Machine-learning estimates for known or invented materials.

We ran ML-r²SCAN+rVV10 on Ag2AuPS4 (I-4) and found that its me* in the ab plane is 0.186 m_0.

We ran ML-r²SCAN+rVV10 shifted to the HSE06 gap on Cs2HgSnTe4 (P21) and found that its birefringence at a wavelength of 589 nm is 0.52.